About these data: all values are estimated by a machine-learned model of the named method and are neither calculated nor measured. Some random noise has been added.

We consider a vacancy decorated with one Sn and three In on adjacent substitutional sites in germanium, for which the ML-HSE06 total association energy (energy released when the vacancy and all dopants come together, all species neutral) is 3.41 eV.
The short answer is that the ML-HSE06 defect-defect binding energy for the 1NN complex of a single Ru interstitial with the Fe-on-Ge substitution in SiGe (remark: all defects neutral) is 1.7 eV.
According to ML-HSE06, the binding energy (separated minus paired, all defects neutral) for B at an interstitial site and Cr on the Ge sublattice in adjacent positions in the SiGe (F-43m) lattice equals about 2.8 eV.
For a defect pair in Si (Fd-3m) with one P atom in place of a host Si atom next to a single Ni interstitial, ML-HSE06 gives the neutral-pair binding energy (positive when the pair is more stable than its separate neutral parts) as 0.7 eV.
Note on a vacancy decorated with two Ga and one Bi on adjacent substitutional sites in germanium: total association energy (energy released when the vacancy and all dopants come together, all species neutral) with ML-HSE06 is 3.0 eV.
The ML-HSE06 value of the defect-pair binding energy (all species neutral, positive for attraction) for SiGe (F-43m) containing a single Cr atom replacing Si and substitutional Pt on the Si site as nearest neighbours is 0.5 eV.
For reference, the ML-HSE06 binding energy (cost of moving the two defects far apart, all species neutral) for the nearest-neighbour pair of a single Re atom replacing Si and interstitial Fe in Si (Fd-3m) is 1.9 eV.
The ML-HSE06 prediction for the pairwise binding energy of vanadium substituting for Ge directly beside the Nb_Ge substitutional defect in Ge (remark: all defects neutral) is 1.0 eV.
The ML-HSE06 functional places the pair stabilization energy (energy saved by combining two neutral defects into a neutral complex) for a single Fe atom replacing Ge directly beside a single Zn interstitial in germanium at 2.05 eV.
In ML-HSE06, the capture energy (drop in energy on adding one neutral interstitial to the neutral cluster) associated with an interstitial W atom added to a vacancy decorated with one Be on adjacent substitutional sites in silicon is 3.2 eV.
The ML-HSE06 neutral-state binding energy for a complex of a single Zn interstitial and a single Zr interstitial at nearest-neighbour separation in SiGe, ordered as zinc blende (the real alloy is random) is 1.08 eV.
Result for the Sn-on-Si substitution in the first coordination shell of the Pd-on-Ge substitution in SiGe (F-43m), ML-HSE06 level, association energy (energy released on pairing, with all species neutral): about 0.4 eV.
This section concerns the Na interstitial attached to a monovacancy with four P substituted in its first shell in silicon, whose trapping energy (energy released when the neutral cluster binds one more neutral interstitial) in ML-HSE06 is about 3.1 eV.
ML-HSE06 neutral binding energy (referenced to the two isolated neutral defects, positive if pairing is favoured) for silicon with interstitial Mn sitting right next to a single Mn interstitial: 1.4 eV.
